amorphous SiO2/HfO2 with an oxide layer of 75% Ga and 25% Y was studied in ML-r²SCAN (remark: a learned potential made the glass; this method failed a lab check; the HfO2 is largely crystalline), where its Vth shift equals -0.034 V.